Approximate values from a learned model for possibly hypothetical materials (not calculations)

ML-r2SCAN+rVV10 gives amorphous Zr-La-O (cation ratio Zr:La = 72:28) (remark: a learned potential made the glass) a density (d) of 5.72 g cm⁻³.
ML-DFT-r2SCAN gives AlMn₆Ge in Fm3̄m, No. 225 a bulk modulus B_0 of 87 GPa.
ML-r2SCAN+rVV10 with HSE06 band edges predicts that CaBr₂ (010) on Ge (100), fit 4 has a hole barrier from CaBr₂ into Ge of -3.11 eV.
ML-r2SCAN+rVV10 gives PaOI in R3̄m, No. 166 an estimated E_g of 0.00 eV.
ML-r2SCAN+rVV10 predicts that AlRbH₄P₄O₁₄ in C2/c, No. 15 (for T = 300 K) has an isotopically pure lattice thermal conductivity of 1.81 W/(m K).
ML-r2SCAN+rVV10 with HSE06 band edges gives Fm-3m NaBr(110) on F-43m TiNiTe(110), fit 2 a hole barrier from NaBr into TiNiTe of -3.92 eV.
ML-HSE06 + spin-orbit coupling gives the InAs₀.₁₈₇₅P₀.₃₇₅Sb₀.₄₃₇₅/AlAs heterojunction on InP(001) (remark: this method failed a lab check) an electron barrier from InAs₀.₁₈₇₅P₀.₃₇₅Sb₀.₄₃₇₅ into AlAs of 0.38 eV.
ML-r2SCAN+rVV10 with HSE06 band edges gives the CuZn (110)/MoSe₂ monolayer junction (remark: this method failed a lab check) an n-SBH of 0.58 eV.
ML-r2SCAN+rVV10 with HSE06 band edges gives RuAl (110) bonded to MgF₂ (100) an n-SBH of 2.78 eV.
ML-r2SCAN+rVV10 with HSE06 band edges gives a ZrN (100) contact on Nd₂O₂Se (011̄1) (remark: this method failed a lab check; 4f levels left out) an n-SBH of 0.41 eV.
ML-HSE06 + spin-orbit coupling gives GaAs0.75Sb0.25/Al0.875Ga0.125As on InP(001) (remark: this method failed a lab check) a hole barrier from GaAs₀.₇₅Sb₀.₂₅ into Al₀.₈₇₅Ga₀.₁₂₅As of 0.65 eV.
ML-r2SCAN+U and HSE06 gives Ca2SnCrO6 in P-1 an ε(0) of 25.9.
ML-r2SCAN+rVV10 predicts that C₁₅H₁₂N₂O₄S in P1̄, No. 2 has a hole mass of 9.1 m0.
ML-r2SCAN+rVV10 with HSE06 band edges predicts that a Cu (110) contact on Ba₄As₂O (001) (remark: this method failed a lab check) has an n-SBH of 0.09 eV.
ML-r2SCAN+rVV10 predicts that amorphous Si-doped Sc₂O₃ (17 cation % Si) (remark: a learned potential made the glass) has a density (d) of 3.59 g cm⁻³.
ML-r2SCAN+rVV10 gives amorphous B-K-Ti-Al-O (cation ratio B:K:Ti:Al = 35:32:24:9) (remark: a learned potential made the glass) a Young's modulus of 37.4 GPa.
ML-r2SCAN with HSE06 band edges predicts that substitutional H on the Se site (H(Se)) in Zn₄TeSe₃ in Pmm2, No. 25 (optimal growth conditions for forming the defect) (remark: further charges may be stable) has a formation energy (E_F = E_g/2) of 1.83 eV.
ML-DFT-HSE06 predicts that V₃K₃As₂CO₁₈ in Pm, No. 6 has an estimated E_g of 3.84 eV.
ML-DFT-r2SCAN gives AgCu₂Zn₁₂Ta₂Sc₃ in P6/mmm, No. 191 a plasma energy of 3.33 eV.
ML-DFT-r2SCAN predicts that a dilute La solute in Re in Im3̄m, No. 229 has an E_sol relative to the pure solute element of 4.04 eV.
ML-HSE06 + spin-orbit coupling predicts that the GaAs/In₀.₁₂₅Al₀.₁₂₅Ga₀.₇₅As₀.₈₇₅Sb₀.₁₂₅ heterojunction on Ge(110) (remark: this method failed a lab check) has a hole barrier from GaAs into In₀.₁₂₅Al₀.₁₂₅Ga₀.₇₅As₀.₈₇₅Sb₀.₁₂₅ of -0.23 eV.
ML-r2SCAN+rVV10 gives Bi₃ScSr₃ in Cmce, No. 64 a conduction-band effective mass of 1.37 m0.
ML-r2SCAN with HSE06 band edges predicts that substitutional Cl on the Se site (Cl(Se)) in MgSe₂ in Pa3̄, No. 205 (optimal growth conditions for forming the defect) (remark: further charges may be stable) has a formation energy (E_F = E_g/2) of 1.19 eV.
ML-r2SCAN+rVV10 gives In₂ZrMg₂S₅O in P1̄, No. 2 an estimated E_g of 0.90 eV.